Machine-learning estimates for materials that may not exist (not calculations):

formula, symmetry, functional, estimated band gap [eV]
triclinic H20I3N4ReSb20Se2, P-1, ML-HSE06, 1.19
cubic lithium hexafluoroaluminate, Pm-3n, an ML model of an optimally tuned hybrid with spin-orbit coupling, 11.26
triclinic H32C29S3O6, P-1, ML-DD-RSH-CAM with spin-orbit coupling, 5.10
monoclinic ordered Ge0.4375Si0.5625, Pm, ML-HSE06 with spin-orbit coupling, 0.90
triclinic Be3CMg4N14Si6Ti2, P-1, ML-HSE06, 2.69
triclinic C26H42Si2, P-1, ML-HSE06, 3.95
tetragonal O16Pa3V5, P4/mmm, ML-HSE06, 1.41
trigonal CoF18Li4RhU2, P3m1, ML-HSE06, 2.70
Ti2MnFe3Ge2, P-4m2, ML-HSE06, 0.00
rhombohedral CrO6PSc, R3, ML-HSE06, 1.73
rhombohedral CaCo7Hf5Sb8TiV, R3m, ML-HSE06, 0.50
K2NiRh2Se6, C2/m, ML-HSE06, 1.10
monoclinic C7H2ClF3O2, P21/c, ML-HSE06+D3, 3.97
Hg6H14Ag2La2O10P2, P21/c, ML-HSE06, 1.93
triclinic B2O6SnSr, P-1, ML-GW (G0W0 from r²SCAN), 6.84
monoclinic Ge2Hf2S, C2/c, ML-HSE06, 0.00
monoclinic H2O3PSeTl, Cm, ML-HSE06, 3.85
Ac3ScO6, Cmc21, an ML model of an optimally tuned hybrid with spin-orbit coupling, 5.71
hexagonal As2BiMg3P, P63mc, ML-G0W0 with spin-orbit coupling, 0.87
monoclinic O8Tc2TlZn, C2/m, ML-HSE06, 0.00
monoclinic cesium tetrafluoroaluminate, C2/c, ML-HSE06, 9.16
orthorhombic La2O5Sn, Fmmm, ML-HSE06, 3.86
monoclinic CaO13SnTi5Zn, Pm, ML-HSE06, 2.97
LiBaYTe3, Cmcm, ML-HSE06, 1.59